Predictions of a model fitted to DFT for real and hypothetical materials:

Calculations on amorphous germanium-antimony-selenium (23 at.% Ge, 31 at.% Sb and 46 at.% Se) with ML-r²SCAN+rVV10 (remark: a learned potential made the glass) yield a ρ of 5.1 g/cm³.
With ML-r2SCAN, we obtain for Ca₆Ni₂Bi (space group Immm, No. 71) a shear modulus μ of 18 GPa.
Calculations on amorphous Ge₂₃.₆Y₁₄.₅O₄₇.₆N₁₄.₂ with an ML model of a learned potential yield a ρ of 4.5 g/cm³.
With ML-r2SCAN, we obtain for CsTiBi (space group Pnma, No. 62) an estimated bandgap of 0.4 eV.
Calculations on the interface of In₀.₁₈₇₅Al₀.₆₂₅Ga₀.₁₈₇₅As with GaP₀.₁₈₇₅As₀.₈₁₂₅ grown on Al₀.₉₃₇₅Ga₀.₀₆₂₅P(001) with ML-HSE06+SOC (remark: this method failed a lab check) yield a conduction band offset Ec(GaAs₀.₈₁₂₅P₀.₁₈₇₅) − Ec(In₀.₁₈₇₅Al₀.₆₂₅Ga₀.₁₈₇₅As) of 0.3 eV.
Calculations on BaAu₂P₄(001) (Fddd) on an YScO₃(100) (Pnma) substrate with ML-r²SCAN+rVV10 (remark: this method failed a lab check) yield a work of separation (WoS) of 1.1 J/m^2.
With ML-r²SCAN+rVV10, we obtain for Li₂SnTe₃ (space group Cmc2₁, No. 36) a bulk modulus B0 of 24 GPa.
Calculations on RhCu₄Au₃ (space group I4/mmm, No. 139) with ML-r2SCAN yield an enthalpy of formation of 0.0 eV atom⁻¹.
Calculations on Ca2Pd2Si (space group Pm-3m) with ML-r2SCAN yield a ħω_p of 3.8 eV.
With ML-r²SCAN+rVV10, we obtain for amorphous Nb-Al-Ti-O (cation ratio Nb:Al:Ti = 66:17:17) (remark: a learned potential made the glass) an E_form of -3.0 eV atom⁻¹.
Calculations on a (010)-oriented surface of Y₇Ta₃O₁₈ (space group P1, No. 1) with ML-r2SCAN yield a γ_surf of 1.3 J/m^2.
With ML-r²SCAN+rVV10, we obtain for Ni₂Si(100) (Pnma) on an Ir₂P(110) (Fm3̄m) substrate (remark: this method failed a lab check) a work of separation (WoS) of 3.9 J/m^2.
With ML-r2SCAN, we obtain for a (011)-oriented surface of KGd₂CuS₄ (space group Cmcm, No. 63) (from the bulk band edges) a VBM depth below vacuum of 4.8 eV.
With ML-r2SCAN, we obtain for NaH₂AsO₄·H₂O (space group Pna2₁, No. 33) a static εr of 5.3.
Calculations on Sn(101) (I4₁/amd) deposited on GeSe(100) (Pnma) with ML-r²SCAN+rVV10 with HSE06 band edges (remark: this method failed a lab check) yield a Schottky barrier height for electrons of 0.7 eV.
Calculations on the interface of In₀.₁₈₇₅Ga₀.₈₁₂₅As₀.₆₈₇₅Sb₀.₃₁₂₅ with In₀.₈₁₂₅Al₀.₁₈₇₅As₀.₀₆₂₅P₀.₉₃₇₅ grown on GaAs(001) with ML-HSE06+SOC (remark: this method failed a lab check) yield a valence band offset Ev(In₀.₁₈₇₅Ga₀.₈₁₂₅As₀.₆₈₇₅Sb₀.₃₁₂₅) − Ev(In₀.₈₁₂₅Al₀.₁₈₇₅As₀.₀₆₂₅P₀.₉₃₇₅) of 1.0 eV.
Calculations on Ca₁₀(AsO₄)₆Se (space group P3̄, No. 147) with ML-r2SCAN yield a mh* of 20 m_e.
With ML-r2SCAN, we obtain for SrNb₂O₄ (space group Pmm2, No. 25) an electron band mass of 1.1 m_e.
Calculations on RbScMo₂O₈ (space group P3̄m1, No. 164) with ML-HSE06 yield a high-frequency dielectric constant of 2.9.
With ML-r²SCAN and HSE06, we obtain for Gd₂SrO₄ (space group Cmce, No. 64) a high-frequency dielectric constant of 3.8.
Calculations on a Sc₅Si₃ contact to AlAs(110) with ML-r2SCAN yield an areal energy density of the interface of 0.0 J/m^2.
Calculations on BaRh (space group Cmcm, No. 63) with ML-r2SCAN yield an enthalpy of formation of -0.2 eV atom⁻¹.
With an ML model of the study of adsorption in HSE06+D4 (starting from r²SCAN's structures), we obtain for a (100)-oriented surface of ZnBiSb (space group P2₁/c, No. 14) a COOH adsorption energy (HSE06+D4) of -0.2 eV.
Calculations on the point defect In_Si in SiAsSe (space group C2/m, No. 12) (in the growth that favours it most) with ML-r²SCAN+rVV10 with HSE06 band edges (remark: further charges may be stable) yield an E_form (EF at midgap) of 0.8 eV.
With ML-r2SCAN, we obtain for cobalt-hafnium-tungsten glass (57 at.% Co, 36 at.% Hf and 7 at.% W) (remark: a learned potential made the glass; the modulus is about 15% above a fully relaxed glass's) an elastic modulus of 128 GPa.
With ML-r2SCAN, we obtain for the (0001) surface of Co3C2As (space group P63/mmc) a work function φ of 5.2 eV.
With ML-r²SCAN+rVV10, we obtain for Mg3Zn4SnTe8 (space group P321) (remark: without LO-TO splitting) a highest Γ-point phonon frequency of 271 1/cm.
With ML-r²SCAN+rVV10 with HSE06 band edges, we obtain for Ru(0001) on MgF₂(101) (rutile structure) a Schottky barrier height for electrons of 3.4 eV.
Calculations on Rb₂K₂HgP₂ (space group C2, No. 5) with ML-r²SCAN+rVV10 yield an electron band mass of 0.3 m_e.
Calculations on interstitial Sr in Sr3Ga2N4 (space group Pnnm) (in the growth that favours it most) with ML-r²SCAN with HSE06 band edges (remark: further charges may be stable) yield an E_form (EF at midgap) of 3.1 eV.
With ML-r²SCAN+rVV10, we obtain for the (20-1) surface of Ga2Te5 (space group C2/m) a VBM depth below vacuum of 5.0 eV.
Calculations on Tl2SiS3 (space group C2/c) with ML-HSE06 yield a high-frequency dielectric constant of 6.4.